Ca3Pt2Zn [R3, no. 146] | ML-DFT-r2SCAN | plasma frequency 2.72 eV